Task: estimate the ML-r²SCAN+rVV10 result for amorphous S-Ge-Si (27 at.% Ge and 17 at.% Si, balance S) (remark: a learned potential made the glass).
Answer: formation energy per atom (E$_{form}$) -0.39 eV atom⁻¹

Task: estimate the ML-r²SCAN+rVV10 result for amorphous Hf-Si-Ti-O (cation ratio Hf:Si:Ti = 47:41:12) (remark: a learned potential made the glass).
Answer: formation energy per atom (E$_{form}$) -3.34 eV atom⁻¹

Q: What does ML-r²SCAN+rVV10 give for amorphous Se-Ge-Te (18 at.% Ge and 12 at.% Te, balance Se) (remark: a learned potential made the glass)?
A: The formation energy per atom (E$_{form}$) is -0.08 eV atom⁻¹.

Q: What does ML-r²SCAN+rVV10 give for amorphous Nb-Ge-Sn (38 at.% Ge and 18 at.% Sn, balance Nb) (remark: a learned potential made the glass)?
A: The formation energy per atom (E$_{form}$) is -0.04 eV atom⁻¹.